PbZr0.25Sn0.75O3/K0.5Ag0.5Ta0.25Sb0.75O3 on SrSn0.75Ti0.25O3(001)
functional: an ML model of a dielectric-dependent hybrid + SOC
remark: this method failed a lab check
electron barrier from PbZr0.25Sn0.75O3 into K0.5Ag0.5Ta0.25Sb0.75O3: -1.56 eV

Ga2O3-CaO glass (molar ratio 47.1:52.9)
functional: ML-r2SCAN+rVV10
remark: a learned potential made the glass
mass per unit volume: 4.32 g cm⁻³

TiO2-Bi2O3-BaO glass (molar ratio 74.6:18.3:7.1)
functional: ML-DFT-r2SCAN
remark: a learned potential made the glass
static relative permittivity: 29.5

Mn3SiTe4 (I-42m), neutral Si vacancy, Si-rich
functional: ML-DFT-r2SCAN
formation enthalpy: 0.87 eV

TlBa2YS5 (P2_1/c, monoclinic)
functional: ML-DFT-HSE06
predicted VBM–CBM gap: 2.08 eV

Ba3Sn on amorphous SiO2
functional: ML-DFT-r2SCAN
remark: a learned potential made the glass
work per unit area to separate the interface without relaxation: 2.54 J/m^2

IrTi2S4 (C2/m), neutral Ti vacancy, Ti-rich
functional: ML-DFT-r2SCAN
formation enthalpy: 3.20 eV

FrAg2Mg3F9 (Cmcm, orthorhombic)
functional: ML-r2SCAN+rVV10
bulk modulus B: 81 GPa